These calculated values have been blurred a little, so none is exact

compound; case; theory; (-1/-2) level measured from the valence band maximum [eV]
monoclinic HfO2; nearest-neighbor pair of Ta replacing a Hf atom and Mg replacing a Hf atom; approximate HSE06; 5.54